# Estimates from a network trained on simulations for real and hypothetical materials

| Formula | Method | Remark | Work of separation (WoS) [J/m2] |
|---|---|---|---|
| Rh(111) on MoO2(100) (tugarinovite structure) | ML-r2SCAN+rVV10 | this method failed a lab check | 2.0 |
| Cu(111) on YF3(010) (β-YF3 structure) | ML-r2SCAN+rVV10 | this method failed a lab check | 0.4 |
| film of CuZn(110) on rock salt-structured HfC(001) | ML-r2SCAN+rVV10 | this method failed a lab check | 2.2 |
| film of AgMg(110) on Ca-terminated orthorhombic perovskite-structured CaSnO3(010) | ML-r2SCAN+rVV10 | this method failed a lab check | 0.9 |
| film of V(110) on bixbyite-structured Sc2O3(110) | ML-r2SCAN+rVV10 | this method failed a lab check | 2.0 |
| film of Fe(110) on Mg-terminated aluminium diboride-structured MgB2(0001) | ML-r2SCAN+rVV10 | this method failed a lab check | 3.2 |
| film of Na(110) on fluorite-structured BaF2(110) | ML-r2SCAN+rVV10 | this method failed a lab check | 0.4 |
| film of Cu3Au(111) on spinel-structured ZnAl2O4(001) | ML-r2SCAN+rVV10 | this method failed a lab check | 0.8 |
| film of Zn(0001) on TiSi-terminated Mn5Si3-structured Ti5Si3(10−11) | ML-r2SCAN+rVV10 | this method failed a lab check | 2.4 |
| film of Rh(001) on C(0001) (graphite type) | ML-r2SCAN+rVV10 | this method failed a lab check | 0.8 |
| film of Rh(111) on ζ-Fe2N-structured W2C(101) | ML-r2SCAN+rVV10 | this method failed a lab check | 4.7 |
| Ga(010) on WO2(100) (tugarinovite structure) | ML-r2SCAN+rVV10 | this method failed a lab check | 1.4 |
| film of Al3Sc(111) on TiO2(001) (brookite type) | ML-r2SCAN+rVV10 | this method failed a lab check | 1.5 |
| film of CoAl(110) on spinel-structured MgGa2O4(001) | ML-r2SCAN+rVV10 | this method failed a lab check | 0.9 |
| film of RuAl(110) on Ga2O3(100) (β-gallia type) | ML-r2SCAN+rVV10 | this method failed a lab check | 1.0 |
| film of CuAu(101) on rock salt-structured VN(001) | ML-r2SCAN+rVV10 | this method failed a lab check | 1.6 |
| film of Sn(100) on Ti-terminated 312 MAX-structured Ti3AlC2(0001) | ML-r2SCAN+rVV10 | this method failed a lab check | 3.4 |
| film of CuPd(110) on orthorhombic perovskite-structured LaScO3(001) | ML-r2SCAN+rVV10 | this method failed a lab check | 1.4 |
| film of Cd(0001) on SiO2(110) (rutile type) | ML-r2SCAN+rVV10 | this method failed a lab check | 0.5 |
| film of La(111) on Mo-terminated tungsten carbide-structured MoC(0001) | ML-r2SCAN+rVV10 | this method failed a lab check | 2.9 |
| Sc(0001) on SiO2(001) (α-cristobalite structure) | ML-r2SCAN+rVV10 | this method failed a lab check | 3.2 |
| film of Ir(001) on orthorhombic perovskite-structured CaTiO3(001) | ML-r2SCAN+rVV10 | this method failed a lab check | 1.5 |
| film of Cu3Au(111) on Mg-terminated cubic perovskite-structured KMgF3(001) | ML-r2SCAN+rVV10 | this method failed a lab check | 0.5 |
| film of Ir(111) on MoSi-terminated A15-structured Mo3Si(001) | ML-r2SCAN+rVV10 | this method failed a lab check | 4.8 |